ML-HSE06 predicts that olivine-type Mg2GeSe4 has an electronic contribution to the dielectric constant of 5.86.

ML-r2SCAN gives orthorhombic TiBi2O5 in Cmc2_1 an ion-clamped dielectric constant (r²SCAN) of 5.02.

ML-r2SCAN predicts that monoclinic C8H7ClO3 in C2/m has an ion-clamped dielectric constant (r²SCAN) of 2.93.

ML-r²SCAN+U and PBEsol+U predicts that monoclinic Fe2O5As in C2/c has an electronic contribution to the dielectric constant of 7.80.